Ca3Mg3Pd2Ag [P-62m]; ML-r²SCAN; lowest volume plasmon energy Ep 9 eV
Au4TeBi2Sb [#139]; ML-r²SCAN+rVV10; lowest volume plasmon energy Ep 10 eV
MgScP4Pd16 [#12]; ML-r²SCAN; lowest volume plasmon energy Ep 16 eV
La8TiAs16Ir8Rh7 [#119]; ML-r²SCAN; lowest volume plasmon energy Ep 16 eV
intermetallic Sr3Pt2Au3 [#63]; ML-r²SCAN; lowest volume plasmon energy Ep 9 eV
SrMgRu2N2 (strontium magnesium ruthenium nitride) [#115]; ML-r²SCAN; lowest volume plasmon energy Ep 12 eV
SrCuTe2Se4 [#215]; ML-r²SCAN+rVV10; lowest volume plasmon energy Ep 15 eV
TmPtIn [P-62m]; ML-r²SCAN; lowest volume plasmon energy Ep 14 eV
Ba2PtCu3 [Pmm2]; ML-r²SCAN; lowest volume plasmon energy Ep 7 eV
Sc3La [Immm]; ML-r²SCAN; lowest volume plasmon energy Ep 10 eV
intermetallic Zr3AlIr2Rh2 [#44]; ML-r²SCAN; lowest volume plasmon energy Ep 15 eV
intermetallic GaCoIrIn [#119]; ML-r²SCAN; lowest volume plasmon energy Ep 16 eV
Ti3Si3Ni10Ag4 [#2]; ML-r²SCAN; lowest volume plasmon energy Ep 15 eV
intermetallic MoCr2Ni [#139]; ML-r²SCAN; lowest volume plasmon energy Ep 12 eV
URu2P2 (uranium ruthenium phosphide) [#139]; ML-r²SCAN; lowest volume plasmon energy Ep 19 eV
Y3Cu4Si2 (yttrium copper silicide) [#74]; ML-r²SCAN; lowest volume plasmon energy Ep 14 eV